Machine-learning estimates, not calculations

Compound  Symmetry  Case  Theory  Remark  Result
4H-silicon carbide  P63mc  defect pair of an O dopant on a C site and a Cu interstitial  ML-estimated HSE06 hybrid DFT  -  E_bind (O_C (q = +2) + Cu_i (q = +1) ⇌ (O_C–Cu_i) (q = +3), positive means attraction) -0.93 eV
theta-aluminium oxide  C2/m  defect pair of a S dopant on an O site and a vanadium interstitial  estimated HSE06 hybrid DFT  -  E_bind (Fermi energy at the valence band edge, positive means attraction) -1.63 eV
monoclinic hafnium dioxide  -  Ni hopping between interstitial positions, +1 charge state  ML-predicted HSE06 hybrid DFT  -  migration barrier 2.66 eV
α-quartz SiO2  P3221  Na on Si's site next to Zr on Si's site  ML-HSE06 hybrid DFT  -  E_bind (Fermi energy at mid-gap, positive means attraction) 0.67 eV
α-gallium(III) nitride  -  defect pair of a C dopant on a N site and a W dopant on a Ga site  ML-predicted HSE06 hybrid DFT  -  E_bind (C_N (q = -1) + W_Ga (q = +2) ⇌ (C_N–W_Ga) (q = +1), positive means attraction) 1.69 eV
2H-aluminum nitride  -  defect pair of a Ti dopant on an Al site and a Co interstitial  ML-HSE06 hybrid DFT  shallow levels aren't counted  transition level ε(2+/1+) measured from the VBM 2.64 eV